Crystal, Symmetry, Method, Vibrational free energy (1000 K) [meV/atom]
Sc₂Si₂O₇, No. 12, ML-DFT-r2SCAN, -141